README: all listed values are machine-learned estimates of what the stated method would give and should not be cited as calculations or measurements. Some random noise has been added.

Density functional theory with ML-predicted r²SCAN puts the interfacial segregation energy (energy at the preferred interface site, taking the semiconductor interior as zero) for nitrogen substituting for Si at the boundary between Si (111) and a film of Ta<sub>5</sub>Si<sub>3</sub> (relaxed from COD 1528331) (remark: an idealized interface) at -2.54 eV.
In the ML-predicted r²SCAN description of the B_Si substitutional defect at the plane of contact between Gd and SiGe (110) (remark: an idealized interface), the best-site segregation energy is -0.7 eV.
The ML-predicted r²SCAN number for the interfacial segregation energy (energy at the preferred interface site, taking the semiconductor interior as zero) of the Be_Si substitutional defect at the buried interface of a-Sn<sub>0.6</sub>Zn<sub>0.4</sub>O<sub>1.6</sub>-covered Si (001) (remark: an idealized interface; a learned potential made the glass) is about -1.2 eV.
We consider one lithium atom in an interstitial position where V<sub>5</sub>Si<sub>3</sub> meets SiGe (001) (remark: an idealized interface), for which the ML-predicted r²SCAN segregation energy (minimum dopant energy over interface sites minus its energy within the semiconductor) is about -0.9 eV.
The entry for sodium at an interstitial site at the TiNi<sub>2</sub>Ga/Si (001) interface (remark: an idealized interface) records the ML-predicted r²SCAN interface segregation energy (referenced to the dopant inside the semiconductor, negative if the best interface site attracts it) as about -0.7 eV.
For the Pd<sub>2</sub>Si/Ge (111) interface with interstitial platinum (remark: an idealized interface), we find the ML-predicted r²SCAN segregation energy (final minus initial energy as the dopant leaves the semiconductor interior for the best interface site) to be -1.8 eV.
Based on ML-predicted r²SCAN, the interface segregation energy (lowest-energy interface site minus semiconductor bulk site) for nickel at an interstitial site at an interface site in the K/Si (001) stack (remark: an idealized interface) is estimated at -0.73 eV.
Evaluating the segregation energy per dopant atom for a substitutional carbon atom at the interface that Si (001) forms with ZrRh<sub>3</sub> (relaxed from COD 1539035) (remark: an idealized interface) with ML-predicted r²SCAN gives about -1.6 eV.
Within ML-predicted r²SCAN, the segregation energy (negative when the best interface site is more stable than a site inside the semiconductor) for the Sn_Si substitutional defect at the interface of ScGe on Si (110) (remark: an idealized interface) comes to -0.67 eV.
For the interface segregation energy for the As_Si substitutional defect at the MoNi<sub>3</sub>/Si (110) interface (remark: an idealized interface), the ML-predicted r²SCAN value is about -0.1 eV.
The segregation energy (negative when the best interface site is more stable than a site inside the semiconductor) for the gold interstitial at the interface of TiRh<sub>3</sub> on Si (001) (remark: an idealized interface), according to ML-predicted r²SCAN, is about -3.0 eV.
The best-site segregation energy for a single phosphorus atom replacing Ge sitting between the LaZn<sub>5</sub> film and the Ge (001) surface (remark: an idealized interface), according to ML-predicted r²SCAN, is about -1.45 eV.
What does ML-predicted r²SCAN give for the solute segregation energy (energy with the dopant at its preferred interface site less that with it in the semiconductor) of the Ge_Si substitutional defect located at the Si (110)/PdGa<sub>5</sub> boundary (remark: an idealized interface)? about -0.1 eV.
The ML-predicted r²SCAN prediction for the minimum segregation energy (interface minus semiconductor interior, at the most favourable site) of boron on the Si sublattice at the interface between ScGe and Si (001) (remark: an idealized interface) is about -0.9 eV.
ML-predicted r²SCAN | the Ni_i defect at the interface of Si (001) with an overlayer of Be<sub>5</sub>Au (remark: an idealized interface) | segregation energy (dopant energy at the best interface site minus that inside the semiconductor) | about -1.30 eV
In the ML-predicted r²SCAN description of an interstitial sodium atom at the junction of a-ScTaO<sub>4</sub> and SiGe (001) (remark: an idealized interface; a learned potential made the glass), the segregation energy (best interface site versus semiconductor bulk, negative values favour pile-up) is about -3.22 eV.
When an extra copper atom between lattice sites located at the SiGe (110)/NiSi boundary (remark: an idealized interface) is treated with ML-predicted r²SCAN, the dopant segregation energy (positive if the dopant prefers the semiconductor interior to every interface site) is -1.3 eV.
Checked the ML-predicted r²SCAN segregation energy for a single sodium interstitial located at the Si (111)/CoSi<sub>2</sub> boundary (remark: an idealized interface) and got about -0.63 eV.
